Estimates for ideal, clean interfaces

Bi(0001) on BaO(110) (rock salt structure)
functional: ML-estimated r2SCAN+rVV10
remark: this method failed a lab check: a work of adhesion's change between two substrates
W_sep: 0.64 J/m²

δ-NbN(100)/K(110) interface
functional: ML-estimated r2SCAN+rVV10
W_sep: 0.53 J/m²

PrHg(110)/Ge2ON2(110) interface
functional: ML-estimated r2SCAN+rVV10
remark: this method failed a lab check: work of separation
W_sep: 2.44 J/m²

KCl(100)/RbO(001) interface
functional: ML-estimated r2SCAN+rVV10
W_sep: 0.16 J/m²

Ti5Si3(10-10)/triclinic HfZrO4(001) [baddeleyite (001)] interface
functional: ML-estimated r2SCAN+rVV10
remark: this method failed a lab check: work of separation
W_sep: 2.62 J/m²

TiC(100)/Nb2Se(001) interface
functional: ML-estimated r2SCAN+rVV10
W_sep: 1.34 J/m²

Nb2GaC(0001)/NdHg(111) interface
functional: ML-estimated r2SCAN+rVV10
W_sep: 3.03 J/m²

Fm-3m TaC(100) on P43212 ZnP2(001)
functional: ML-estimated r2SCAN+rVV10
remark: this method failed a lab check: work of separation
W_sep: 0.92 J/m²